tetragonal InNbO6Pt (P4_2nm); ML-DFT (r2SCAN); ion-clamped dielectric constant (r²SCAN): 6.44
tetragonal KScTe2 (I4_1/amd); ML-DFT (r2SCAN); high-frequency dielectric constant: 7.56
Sr6Sc2Al4O15 (C2); ML-DFT (r2SCAN); high-frequency dielectric constant: 3.36
Al3IrS6 (Cc); ML-r2SCAN+rVV10 and HSE06; high-frequency dielectric constant: 6.30
orthorhombic KO3U (Pnma); ML-r2SCAN+U and HSE06; high-frequency dielectric constant: 4.00
monoclinic BiLuS3 (P2_1/m); ML-r2SCAN and r2SCAN+rVV10; high-frequency dielectric constant: 7.54
trigonal Hf3NiS6 (P31m); ML-DFT (r2SCAN); ion-clamped dielectric constant (r²SCAN): 11.2
trigonal FeGe2LaO7 (P3_121); ML-r2SCAN+U and HSE06; high-frequency dielectric constant: 3.61
Mg2HfZrN4 (P1); ML-DFT (r2SCAN); ion-clamped dielectric constant (r²SCAN): 7.33
monoclinic In2K3O6Sc (C2/m); ML-HSE06, on the structure from r2SCAN; high-frequency dielectric constant: 3.42
cubic Cs2H6KLu (Fm-3m); ML-hybrid DFT (HSE06); high-frequency dielectric constant: 2.96
monoclinic Nb2O12Pb4W (P2_1/m); ML-DFT (r2SCAN); ion-clamped dielectric constant (r²SCAN): 5.63
orthorhombic Cs2F8Zn3 (Cmmm); ML-hybrid DFT (HSE06); high-frequency dielectric constant: 2.32
monoclinic NdO6Sb3 (Cc); ML-DFT (r2SCAN); ion-clamped dielectric constant (r²SCAN): 4.63
orthorhombic Al6In17LuO36 (Pmm2); ML-DFT (r2SCAN); high-frequency dielectric constant: 3.97
monoclinic F10Fr5Nb3O10Ta2 (Pc); ML-DFT (r2SCAN); high-frequency dielectric constant: 3.37
rhombohedral Br11CaK6Sb (R-3c); ML-r2SCAN and r2SCAN+rVV10; high-frequency dielectric constant: 3.02
CsZn4GaGe2O10 (P63); ML-r2SCANh; high-frequency dielectric constant: 3.08
ZnGa2S4 (I-4); ML-hybrid DFT (HSE06); high-frequency dielectric constant: 5.24
monoclinic C10H13NO (P2_1); ML-DFT (r2SCAN); high-frequency dielectric constant: 2.68
tetragonal CeHfO4 (I4_1/a); ML-DFT (r2SCAN); ion-clamped dielectric constant (r²SCAN): 5.86
monoclinic Mg3NaO4Rb (Cm); ML-DFT (r2SCAN); high-frequency dielectric constant: 2.89
rhombohedral B6ClK3O10 (R3m); ML-hybrid DFT (HSE06); high-frequency dielectric constant: 2.39
orthorhombic O2SrZn (Pnma); ML-hybrid DFT (HSE06); high-frequency dielectric constant: 3.63
monoclinic CaCu4O3 (P2_1/m); ML-DFT (r2SCAN); ion-clamped dielectric constant (r²SCAN): 6.95
monoclinic BeMg2O3 (C2/m); ML-hybrid DFT (HSE06); high-frequency dielectric constant: 2.96
Sr4CaO5 (I4/m); ML-DFT (r2SCAN); ion-clamped dielectric constant (r²SCAN): 3.51
monoclinic Hf3Rb4S14 (C2/c); ML-DFT (r2SCAN); high-frequency dielectric constant: 4.57
tetragonal NiO4Y2 (P4_2/ncm); ML-hybrid DFT (HSE06); high-frequency dielectric constant: 4.09
orthorhombic Al3GaN8Si2Sn2 (Pmm2); ML-hybrid DFT (HSE06); high-frequency dielectric constant: 5.22
monoclinic BeCuF9YZn (P2_1); ML-r2SCAN+U and HSE06; high-frequency dielectric constant: 2.17
KBeH3 (Cm); ML-DFT (r2SCAN); ion-clamped dielectric constant (r²SCAN): 2.74